Source of all values: a machine-learned model estimating the named method's output, not calculations or measurements. Some random noise has been added.

In ML-HSE06, the neutral complex binding energy associated with the nearest-neighbour configuration of Te substituting for Ge and Mn on the Ge sublattice in germanium is 2.1 eV.
In the case of an empty Ge lattice site next to an extra Hf atom between lattice sites in SiGe (F-43m), the binding energy (drop in energy from two distant neutral defects to one neutral pair) from ML-HSE06 is about 3.0 eV.
ML-HSE06 predicts the binding energy (cost of moving the two defects far apart, all species neutral) for the 1NN complex of the P_Si substitutional defect with one F atom in place of a host Ge atom in SiGe, ordered as zinc blende (the real alloy is random) to be about 1.4 eV.
For SiGe, ordered as zinc blende (the real alloy is random) with the Hf_Si substitutional defect sitting right next to Sr occupying one Si site, the ML-HSE06 binding energy (cost of moving the two defects far apart, all species neutral) is 1.0 eV.
In ML-HSE06, the vacancy-dopant cluster binding energy (amount by which the neutral cluster lies below all its isolated neutral parts) associated with a vacancy with one P and two Sb on neighbouring lattice sites in Ge (Fd-3m) is 4.5 eV.
For a system consisting of a cluster of two Se and one Sn substituted next to a vacancy in Si, the ML-HSE06 total association energy (energy released when the vacancy and all dopants come together, all species neutral) is about 6.3 eV.
When the Pt-on-Si substitution as a nearest neighbour of interstitial Nb in silicon is treated with ML-HSE06, the binding energy (separated minus paired, all defects neutral) is 1.75 eV.
